About these data: all values are estimated by a machine-learned model of the named method and are neither calculated nor measured. Some random noise has been added.

Question: For vanadium substituting for Ge paired with the Ba-on-Ge substitution at nearest-neighbour distance in germanium, what is the binding energy (cost of moving the two defects far apart, all species neutral) in surrogate HSE06? Answer: 2.4 eV.
The surrogate HSE06 prediction for the complex binding energy (sum of the two neutral formation energies minus that of the neutral pair) of a pair of adjacent defects in SiGe comprising one Li atom in place of a host Ge atom and the Cr-on-Ge substitution is about 0.7 eV.
The predicted segregation energy per dopant atom for one Hf atom in an interstitial position at the interface between ScNi2Ga and Si(111) (remark: an idealized interface), using surrogate r2SCAN, is -2.42 eV.
Turning to the 1NN complex of the Al interstitial with an extra W atom between lattice sites in zinc-blende ZnTe, the surrogate HSE06 neutral complex binding energy amounts to 1.22 eV.
Within the surrogate HSE06 approximation, the neutral binding energy (referenced to the two isolated neutral defects, positive if pairing is favoured) for monolayer WSe2 with Bi on the Se sublattice sitting right next to substitutional Fe on the W site takes the value 1.1 eV.
This section concerns an extra N atom between lattice sites trapped by a single Sn3V defect in Ge (remark: all defects neutral), whose binding energy of the added interstitial in surrogate HSE06 is 3.29 eV.
Going by surrogate HSE06, the neutral-state binding energy for the nearest-neighbour configuration of the Ta_i defect and the N interstitial in polar orthorhombic HfO2 should be 5.4 eV.
